Machine-learning estimates, not calculations

fcc Pb(110)/CsCl-type PrCd(111) by ML-estimated r2SCAN+rVV10 => work of separation 1.76 J/m²
hexagonal Ti3Se4(10-10)/rhombohedral IrF3(01-12) by ML-estimated r2SCAN+rVV10 (remark: this method failed a lab check: work of separation) => work of separation 1.91 J/m²
cubic Co2MnSi(110)/CaFe2O4-type SrIn2O4(001) by ML-estimated r2SCAN+rVV10 (remark: this method failed a lab check: work of separation) => work of separation 1.53 J/m²
tetragonal TaO2(100)/palmierite-type Sr3V2O8(0001) by ML-estimated r2SCAN+rVV10 (remark: this method failed a lab check: work of separation) => work of separation 0.72 J/m²
α-MoGe2(101)/tetragonal Bi2O2Se(112) by ML-estimated r2SCAN+rVV10 (remark: this method failed a lab check: work of separation) => work of separation 1.22 J/m²
cubic ScSe(100)/rhombohedral Bi(0001) by ML-estimated r2SCAN+rVV10 => work of separation 0.62 J/m²
cubic TiRu(100)/monoclinic Sr2Ru3O10(10-1) by ML-estimated r2SCAN+rVV10 => work of separation 6.76 J/m²
AlB2-type ThNi2(10-10)/hexagonal Co(10-11) by ML-estimated r2SCAN+rVV10 => work of separation 3.82 J/m²
NaCl-type NdTe(100)/trigonal Ta2C(01-11) by ML-estimated r2SCAN+rVV10 => work of separation 1.76 J/m²
hexagonal TiSe(10-10)/tetragonal Tb2O2Te(102) by ML-estimated r2SCAN+rVV10 (remark: this method failed a lab check: work of separation) => work of separation 0.7 J/m²
tetragonal Zr9S2(001)/orthorhombic InI(010) by ML-estimated r2SCAN+rVV10 (remark: this method failed a lab check: work of separation) => work of separation 1.97 J/m²
rhombohedral ZnSnF6(01-12)/orthorhombic Si2N2O(110) by ML-estimated r2SCAN+rVV10 => work of separation 1.75 J/m²
cubic Laves phase HfMo2(111)/1T-PdTe2(0001) by ML-estimated r2SCAN+rVV10 => work of separation 2.89 J/m²
tetragonal TaP(001)/tetragonal CoPt(101) by ML-estimated r2SCAN+rVV10 => work of separation 5.09 J/m²
TaN(11-20) (P-6m2)/hexagonal Cd(0001) by ML-estimated r2SCAN+rVV10 => work of separation 1.92 J/m²
hexagonal BN(0001)/tetragonal Sr4P2O(110) by ML-estimated r2SCAN+rVV10 => work of separation 0.32 J/m²
F-43m Li2AgSb(110) on P-4m2 Ga2AsP(100) [zincblende (110)] by ML-estimated r2SCAN+rVV10 => work of separation 0.86 J/m²
Fm-3m Cu(110) on P-6m2 NbN(10-12) by ML-estimated r2SCAN+rVV10 => work of separation 3.38 J/m²
cubic CoGa(110)/phase III KNO3(11-20) by ML-estimated r2SCAN+rVV10 (remark: this method failed a lab check: work of separation) => work of separation 0.53 J/m²
cubic LaH2(111)/cubic BAs(110) by ML-estimated r2SCAN+rVV10 (remark: this method failed a lab check: work of separation) => work of separation 1.74 J/m²
cubic YSe(100)/cubic BaMoO3(111) by ML-estimated r2SCAN+rVV10 => work of separation 1.42 J/m²
cubic YB12(110)/D03 LaMg3(110) by ML-estimated r2SCAN+rVV10 => work of separation 3.94 J/m²
orthorhombic Y3Ge5(001)/spinel ZnRh2O4(110) by ML-estimated r2SCAN+rVV10 (remark: this method failed a lab check: work of separation) => work of separation 3.79 J/m²
CsCl-type LiTl(100)/cubic YPt3(100) by ML-estimated r2SCAN+rVV10 => work of separation 3.18 J/m²
I4/m Zr5Te4(100) on C2/m Pt3Si(10-1) by ML-estimated r2SCAN+rVV10 => work of separation 1.68 J/m²
hexagonal C(0001)/cubic BaSnO3(110) by ML-estimated r2SCAN+rVV10 (remark: this method failed a lab check: work of separation) => work of separation 0.36 J/m²
α-Al(110)/monoclinic ScAl3N4(010) [wurtzite (11-20)] by ML-estimated r2SCAN+rVV10 (remark: this method failed a lab check: work of separation) => work of separation 1.66 J/m²
P63/mmc Sr(0001) on P63/mmc WSe2(0001) by ML-estimated r2SCAN+rVV10 (remark: this method failed a lab check: work of separation) => work of separation 0.9 J/m²
cubic HoTl(111)/fcc Pt(100) by ML-estimated r2SCAN+rVV10 => work of separation 4.61 J/m²
tetragonal PbTiO3(100)/tetragonal BaTiO3(100) by ML-estimated r2SCAN+rVV10 => work of separation 2.59 J/m²
P63/mcm Nb5N6(10-10) on P-6m2 MoP(10-10) by ML-estimated r2SCAN+rVV10 => work of separation 3.12 J/m²
I4/mmm In(001) on Cmcm FeAl6(100) by ML-estimated r2SCAN+rVV10 => work of separation 1.31 J/m²